## SiC(110) (F-43m) with a C(100) (Fd-3m) overlayer
ML-r2SCAN+rVV10 with HSE06 band edges results
VBM of the film relative to the substrate: 0.70 eV

## Mg30HgZnSe32 (P21/c), temperature: 300
ML-r2SCAN+rVV10 results
isotropic average of the lattice thermal conductivity tensor at 300 K without isotopic disorder (phonon Boltzmann equation, r2SCAN meta-GGA): 3.05 W/mK

## amorphous SiYBAlOxNy (Si:Y:B:Al = 51:19:18:12, O:N = 79:21)
ML-r2SCAN with HSE06's shift results
remark: a learned potential made the glass; this method failed a lab check
predicted Tauc-plot optical bandgap: 5.33 eV

## RbTaS3 (#11)
ML-DFT-HSE06 results
predicted bandgap energy: 1.40 eV

## SrPtBi (#186)
ML-r2SCAN+rVV10 results
Drude plasma frequency: 3.86 eV

## Al3Sc(111) in contact with CaMoO4(001)
ML-r2SCAN+rVV10 results
remark: this method failed a lab check
work of interfacial separation per unit area: 1.03 J/m2

## NaInSe2 (#122), (211) face
ML-r2SCAN+rVV10 results
E_surf: 0.53 J/m2

## S5H10BrN3O (#2)
ML-r2SCAN+rVV10 results
hole effective mass: 5.7 m0

## amorphous Zn0.24Se0.76
ML-r2SCAN+rVV10 results
remark: a learned potential made the glass
energy of formation from the elements: -0.23 eV/atom

## body-centered cubic Nb, aluminum dissolved at low concentration
ML-DFT-r2SCAN results
heat of solution with respect to the pure elemental solute: -0.75 eV

## MgZrTi (#63), (110) face
ML-DFT-r2SCAN results
H2O adsorption energy (r2SCAN): -0.93 eV

## Ga3VO6 (R-3)
ML-DFT-HSE06 results
predicted bandgap energy: 3.09 eV

## SrHfCl6 (R-3), Hf vacancy, in the growth that favours it most
ML-r2SCAN+rVV10 with HSE06 band edges results
remark: further charges may be stable
formation energy for EF in the middle of the band gap: 3.38 eV

## Bi (#225), iridium dissolved at low concentration
ML-DFT-r2SCAN results
heat of solution with respect to the pure elemental solute: 1.49 eV

## ordered BaSe1.5S0.5 (#1), point defect H_S, in the growth that favours it most
ML-r2SCAN+rVV10 with HSE06 band edges results
remark: further charges may be stable
formation energy for EF in the middle of the band gap: 1.37 eV

## ScGa2/GaN(0001)
ML-DFT-r2SCAN results
interface energy per unit area: 0.54 J/m2

## Ru3Lu/amorphous SiO2 interface
ML-DFT-r2SCAN results
remark: a learned potential made the glass
unrelaxed work of separation: 1.88 J/m2

## amorphous Ta0.38Al0.33Hf0.29O2.025
ML-DFT-r2SCAN results
remark: a learned potential made the glass
static relative permittivity: 14.9

## amorphous Dy0.9Si0.1O1.55/GaN
ML-r2SCAN with hybrid band edges results
remark: a learned potential made the glass; this method failed a lab check; 4f levels left out
CBM of the insulator relative to the semiconductor: 1.62 eV

## SmLuMgGe2 (#44)
ML-DFT-r2SCAN results
r2SCAN plasma frequency: 2.65 eV

## BaNa2TiO4 (C2/c)
ML-DFT-HSE06 results
predicted bandgap energy: 5.48 eV

## Cs2Pd (#2), point defect Te_Cs, in the growth that favours it most
ML-r2SCAN with HSE06 band edges results
remark: further charges may be stable
formation energy for EF in the middle of the band gap: 1.28 eV

## CaTiO3 (#33)
ML-DFT-HSE06 results
predicted bandgap energy: 4.09 eV

## Ni2Pd5Sn (#123)
ML-DFT-r2SCAN results
formation energy: -0.19 eV/atom